Machine-learning estimates, not calculations

hexagonal holmium(101̄0)/cubic calcium oxide (100) junction by estimated r2SCAN+rVV10 (remark: this method failed a lab check: work of separation) -> work of separation 1.09 J/m²
Fm-3m GdSb(100) on P63mc GaN(10-10) by estimated r2SCAN+rVV10 (remark: this method failed a lab check: work of separation) -> work of separation 1.56 J/m²
scandium(0001) on a barium oxide (001) substrate by estimated r2SCAN+rVV10 (remark: this method failed a lab check: a work of adhesion's change between two substrates) -> work of separation 1.33 J/m²
Fm-3m K2Te(110) on P63/mmc Al5C3N(0001) by estimated r2SCAN+rVV10 -> work of separation 0.38 J/m²
Fm-3m Pb(110) on I4/mcm Ni2B(110) by estimated r2SCAN+rVV10 -> work of separation 2.92 J/m²
orthorhombic yttrium monosilicide (111)/tetragonal manganese aluminum (001) junction by estimated r2SCAN+rVV10 -> work of separation 2.72 J/m²
monoclinic molybdenum ditelluride (001)/orthorhombic potassium aurate (010) junction by estimated r2SCAN+rVV10 (remark: this method failed a lab check: work of separation) -> work of separation 0.22 J/m²
cubic FeCo(110)/rhombohedral RbPrSe₂(101̄4) junction by estimated r2SCAN+rVV10 (remark: this method failed a lab check: work of separation) -> work of separation 1.39 J/m²
tetragonal manganese(II) fluoride (100)/trigonal cadmium metaarsenate (101̄0) junction by estimated r2SCAN+rVV10 -> work of separation 0.78 J/m²
cubic xenon(111)/cubic indium phosphide (111)B junction by estimated r2SCAN+rVV10 -> work of separation 0.13 J/m²
hexagonal Mo₂GaC(101̄0)/rhombohedral zinc metatitanate (101̄4) junction by estimated r2SCAN+rVV10 (remark: this method failed a lab check: work of separation) -> work of separation 0.76 J/m²
cubic tantalum carbide (100)/orthorhombic FeAl₃Si₂(100) junction by estimated r2SCAN+rVV10 -> work of separation 1.69 J/m²
rhombohedral KDyS₂(101̄4)/monoclinic hafnium trisulfide (001) junction by estimated r2SCAN+rVV10 -> work of separation 0.32 J/m²
orthorhombic zinc chloride (110)/zircon terbium vanadate (110) junction by estimated r2SCAN+rVV10 -> work of separation 0.86 J/m²
orthorhombic magnesium tetraboride (100)/orthorhombic Ag₅SbS₄(110) junction by estimated r2SCAN+rVV10 -> work of separation 0.83 J/m²
tetragonal TaRu(110)/cubic iridium(100) junction by estimated r2SCAN+rVV10 -> work of separation 7.04 J/m²